# Machine-learning estimates

With ML-r2SCAN+U, we obtain for Bi16CuNi7Ir8O48 in P-1 a min(E_non-FM) − E_FM of -6 meV per magnetic atom.
Calculations on Li2BiNi3O8 in R-3 with ML-r2SCAN+U yield a min(E_non-FM) − E_FM of 0 meV per magnetic atom.
Calculations on GdMn(SeO4)(OH)3 in Pnma with ML-r2SCAN+U yield a min(E_non-FM) − E_FM of -4 meV per magnetic atom.
Calculations on Si2Ni18GeO24 in Fm-3m with ML-r2SCAN+U yield a min(E_non-FM) − E_FM of -87 meV per magnetic atom.